Every entry in this file is a machine-learned estimate of what the listed functional would return, not a calculated or measured result. Some random noise has been added.

System: a substitutional zinc impurity paired with a silver interstitial defect in germanium (Ge); functional: ML-predicted HSE06; binding energy Eb for neutral defects (positive means attraction): 1.31 eV.
Based on ML-predicted HSE06, the binding energy (positive if they attract) (between neutral defects) for the Pt_{Si}–Zn_{i} center in Si-I is estimated at 1.9 eV.
Result for a dopant-vacancy complex of composition Te4V in diamond cubic Si (Fd-3m) after capturing an extra Au atom between lattice sites, ML-predicted HSE06 level, sequential binding energy (energy with which the preformed neutral cluster holds one further neutral interstitial): 1.2 eV.
Method: ML-predicted HSE06; property: total neutral-cluster binding energy; structure: a monovacancy with two Te and one Sn substituted in its first shell in silicon; value: 6.4 eV.
